Approximate values from a learned model (not simulated directly)

| Formula | Functional | Remark | Work of separation [J/m²] |
|---|---|---|---|
| I4/mcm CoSn2(110) on P3221 SiO2(10-11), fit 2 | ML-r2SCAN+rVV10 | this method failed a lab check | 1.66 |
| Fm-3m GeTe(100) on I41/amd Mo2N(001) | ML-r2SCAN+rVV10 | this method failed a lab check | 1.90 |
| Pbca HfO2(010) on Pnma TiB(001) | ML-r2SCAN+rVV10 | this method failed a lab check | 3.48 |
| Fm-3m KH(100) on Fm-3m YN(100) | ML-r2SCAN+rVV10 | this method failed a lab check | 0.46 |
| 6H SiC(10-10) on R-3m CuAlO2(01-12) | ML-r2SCAN+rVV10 | this method failed a lab check | 1.80 |
| K$_{2}$HgO$_{2}$(001)/AgCuS(010) junction | ML-r2SCAN+rVV10 | this method failed a lab check | 0.27 |
| TaNi$_{2}$(110)/GaSb(110) junction | ML-r2SCAN+rVV10 | this method failed a lab check | 2.23 |
| F-43m GaAs(110) on P4/nmm WO3(001) | ML-r2SCAN+rVV10 | this method failed a lab check | 0.53 |
| Cu$_{3}$NbS$_{4}$(100)/Ge(100) junction | ML-r2SCAN+rVV10 | this method failed a lab check | 0.77 |
| Fd-3m TiW(110) [bcc (110)] on Cmc21 BaZnF4(110) | ML-r2SCAN+rVV10 | this method failed a lab check | 1.61 |
| BaWO$_{4}$(101)/CaWO$_{4}$(001) junction | ML-r2SCAN+rVV10 | this method failed a lab check | 0.59 |
| BaNbO$_{3}$(100)/hexagonal BN(0001) junction, fit 2 | ML-r2SCAN+rVV10 | this method failed a lab check | 0.50 |